Machine-learned estimates follow: all values approximate what the named method would give, and none is a calculation or measurement. Some random noise has been added.

This section concerns a N–Hf defect pair (NSi–HfGe) in zinc-blende Si₀.₅Ge₀.₅ (an ordered alloy), whose pair binding energy for neutral defects (> 0 is attractive) in estimated HSE06 is 2.43 eV.
Turning to the In–vacancy complex (In_Si–V_Ge) in zinc-blende Si0.5Ge0.5 (modeled as an ordered alloy), the estimated HSE06 binding energy of the complex (neutral pair from neutral constituents, energy released on pairing) amounts to about 1.6 eV.
The value we adopt for the estimated HSE06 E<sub>bind</sub> (> 0 is attractive) for neutral defects of an Y substitutional on Si next to the Ta interstitial in zinc-blende Si<sub>0.5</sub>Ge<sub>0.5</sub> (ordered alloy) is 1.8 eV.
The complex binding energy (neutral defects, isolated defects minus complex) obtained with estimated HSE06 for vanadium on a lattice site adjacent to a tungsten interstitial in germanium (Ge) is 2.32 eV.
The value we adopt for the estimated HSE06 sequential binding energy (energy with which the preformed neutral cluster holds one further neutral interstitial) of diamond-cubic Ge (Fd-3m) containing an interstitial Li atom attached to a vacancy with one Se on neighbouring lattice sites is 1.8 eV.
System: Ga on Si's site next to interstitial N in diamond cubic Si (Fd-3m); functional: estimated HSE06; binding energy for neutral defects (isolated defects minus complex): 0.55 eV.
Estimated HSE06 binding energy (positive if they attract) (between neutral defects) for the (Bi_Si + Ta_Si) complex in zinc-blende Si₀.₅Ge₀.₅ (an ordered alloy): 0.5 eV.
We consider Ti at an interstitial site bound to a vacant site bordered by three Sn in substitutional positions in diamond cubic silicon (Fd3̄m, cubic), for which the estimated HSE06 trap binding energy (last interstitial only, all species neutral, positive if trapped) is about 1.9 eV.
Next is Zrᵢ-Fe_Si in zinc-blende SiGe (ordered alloy), where estimated HSE06 puts the association energy (positive means attraction) for neutral defects at 2.0 eV.
For silicon (Si) containing an interstitial Al atom attached to the TeV complex, we find the estimated HSE06 capture energy (drop in energy on adding one neutral interstitial to the neutral cluster) to be about 5.1 eV.
The estimated HSE06 functional places the binding energy of the added interstitial for one Ru atom in an interstitial position added to the dopant-decorated vacancy S4V in Si-I (remark: all defects neutral) at 1.0 eV.
When a complex of one vacancy and one Sb on adjoining lattice sites in diamond-cubic germanium with one Ni atom in an interstitial position attached is treated with estimated HSE06, the capture energy (drop in energy on adding one neutral interstitial to the neutral cluster) is 3.0 eV.
This section concerns the complex formed by a silver-for-germanium substitution and a nickel interstitial defect in zinc-blende Si0.5Ge0.5 (an ordered alloy), whose association energy (energy released on pairing) for neutral pair from neutral constituents in estimated HSE06 is about 1.6 eV.
